According to ML-DFT-HSE06, Ca2 Cl1 Eu1 I7 Mg1 (Cc, no. 9) has an estimated Eg of 3.39 eV. At the ML-DFT-HSE06 level, C18H33P3O5 (P1, no. 1) shows an estimated Eg of 6.01 eV. According to ML-DFT-HSE06, C14H10O4Mg (P-1, no. 2) has an estimated Eg of 3.94 eV. According to ML-DFT-HSE06, Sr3Nb2O8 (R-3) has an estimated Eg of 6.06 eV. According to ML-DFT-HSE06, Mg8 P18 Te5 (P-4m2, no. 115) has an estimated Eg of 1.47 eV. According to ML-DFT-HSE06, Li1 Mo3 Re3 Te8 (P1, no. 1) has an estimated Eg of 1.01 eV. At the ML-DFT-HSE06 level, C6H5N3OS (P21, no. 4) shows an estimated Eg of 3.56 eV. According to ML-GW (G0W0 from HSE06), Ni12 Sb1 Si1 Te4 (P1, no. 1) has an estimated Eg of 0.36 eV.